Surrogate-model predictions

Calculations on Pd₇Se₂(100) deposited on MgPd(100) with estimated r2SCAN+rVV10 yield a W_sep of 2.71 J m-2.
Calculations on Hf(101̄1) deposited on CaZrO₃(100) with estimated r2SCAN+rVV10 (remark: this method failed a lab check: work of separation) yield a W_sep of 2.36 J m-2.
Calculations on HfB₂(101̄1) deposited on Hf₂Ge(101) with estimated r2SCAN+rVV10 yield a W_sep of 3.57 J m-2.
With estimated r2SCAN+rVV10, we obtain for Rh₂P(110) deposited on cubic La(100) a W_sep of 3.3 J m-2.
Calculations on R-3m SrSn2As2(0001) on P4mm BaTiO3(110) with estimated r2SCAN+rVV10 (remark: this method failed a lab check: work of separation) yield a W_sep of 0.37 J m-2.
With estimated r2SCAN+rVV10, we obtain for NbRh₃(100) deposited on ScB₁₂(110) a W_sep of 4.64 J m-2.
Calculations on FeNi₃(100) deposited on BeTe(100) with estimated r2SCAN+rVV10 (remark: this method failed a lab check: work of separation) yield a W_sep of 2.11 J m-2.
Calculations on Ba₃P₄(010) deposited on KH(110) with estimated r2SCAN+rVV10 yield a W_sep of 0.56 J m-2.